amorphous Mg64La25Hf6Ga5 oxide | ML-r²SCAN+rVV10 (remark: a learned potential made the glass) | E-modulus: 107 GPa